ML-r²SCAN predicts that In2WSc6 (P-62m) has an estimated band gap of 0.00 eV.

ML-r2SCAN+rVV10 predicts that ordered MgTe0.3Se0.2S0.5 (P-1) has a mean lattice thermal conductivity with one isotope of each element at 300 K by the Boltzmann equation in r2SCAN of 2.84 W/(m K).

ML-r²SCAN predicts that a (1 1 1)-oriented surface of SrCu2O3 (Cmmm) (from the bulk band edges) has an ionization potential of 4.47 eV.

ML-r2SCAN+rVV10 predicts that amorphous H43Si24N25O8 at 2.604 g/cm³ (remark: a learned potential made the glass) has a formation energy of -0.76 eV/atom.

ML-RPBE predicts that a (21-30)-oriented surface of Tl2Bi (P63/mmc) has a work function of 3.55 eV.

ML-r²SCAN predicts that a (1 1 0)-oriented surface of Hf2TiO6 (P42/mnm) has an ionization potential of 7.63 eV.

ML-r2SCAN+rVV10 gives the Nb2CS2/single-layer GaSe contact a unrelaxed work of separation of 0.28 J/m².

ML-r2SCAN+rVV10 gives a-P0.88Mg0.12O2.32 (remark: a learned potential made the glass) a density of 2.54 g/cm³.